# Approximate values from a learned model for real and hypothetical materials (not first-principles results)

MnAlF$_5$ (C2/c) was studied in ML-r²SCAN+U, where its effective mass of electrons equals 0.58 m0.
Within ML-r²SCAN, amorphous Fe$_{54}$Zr$_{17}$Co$_7$B$_{22}$ (remark: a learned potential made the glass) is found to have a per-atom formation energy of -0.07 eV/atom.
Within ML-r²SCAN+rVV10, a P-62m Pd$_2$Si(10-10)/P-4m2 Ga$_2$AsP(100) [zincblende (110)] junction (remark: this method failed a lab check) is found to have a work of separation (WoS) of 1.69 J m⁻².
A C dopant on an As site in ordered ZnGe$_{0.5}$Si$_{0.5}$As$_2$ (I-4) was studied in ML-HSE06 (remark: further charges may be stable), where its acceptor ionization energy (0/-) equals 0.03 eV.